The (110) surface plane of NiAl4O7 in Cmcm, #63 (from the bulk band edges) was studied in ML-r2SCAN+U, where its ionization energy equals 6.27 eV.